Cs<sub>2</sub>FeVS<sub>4</sub> (Fddd) by ML-r²SCAN => electronic permittivity by r2SCAN 4.83
BiAsPb3Au2F12 (P3m1) by ML-r²SCAN => electronic permittivity by r2SCAN 3.58
SnGeTe2 (P21/c) by ML-HSE => electronic permittivity 17.3
Cs<sub>3</sub>SbNb<sub>2</sub>O<sub>6</sub>F<sub>6</sub> (Pc) by ML-r²SCAN => electronic permittivity 3.29
Ag<sub>3</sub>NbTe<sub>4</sub> (P-43m) by ML-HSE => electronic permittivity 6.75
InGaWO<sub>6</sub> (P-31c) by ML-HSE => electronic permittivity 4.57
BaIn<sub>2</sub>GeN<sub>4</sub> (I-42m) by ML-HSE => electronic permittivity 6.10
rubidium hexafluorohafnate(IV) (Rb<sub>2</sub>HfF<sub>6</sub>) (C2/m) by ML-HSE => electronic permittivity 2.03